crystal & space group & functional & result \\
\hline
orthorhombic Sr2PdO4 & Pbam, No. 55 & ML-HSE06 & clamped-ion dielectric permittivity ε(∞) 4.99 \\
HfO2(010) [Pbca]/AgGaTe2(110) junction & - & ML-r²SCAN+rVV10 with HSE06 band edges & valence band lineup (film measured from the substrate) -3.58 eV \\